The (001) facet of K2OHF in P21/m, #11 (from the bulk band edges) was studied in ML-DFT (r2SCAN), where its valence band maximum below the vacuum level equals 4.39 eV.
Mg(0001) on a Sr2TiO4(001) substrate was studied in ML-r2SCAN+rVV10 with HSE06 band edges (remark: this method failed a lab check), where its n-type Schottky barrier equals 0.08 eV.
Within ML-DFT (r2SCAN), intermetallic BaIrZnGa in Cmc21, #36 is found to have a plasma frequency ω_p of 3.59 eV.
Zn2SnO4(101) [spinel (111)]/Zn3Ta6O11(0001) [P-3m1] was studied in ML-r2SCAN+rVV10 with HSE06 band edges, where its VBO (film − the substrate) equals -2.57 eV.